Estimated by a model fitted to DFT

{"compound": "β-Ga2O3", "system": "Sb_i migration, q=+1", "method": "ML-HSE06", "migration barrier [eV]": 0.5}
{"compound": "zinc-blende ZnSe", "system": "P_i migration, q=-1", "method": "ML-predicted HSE06", "migration barrier [eV]": 0.85}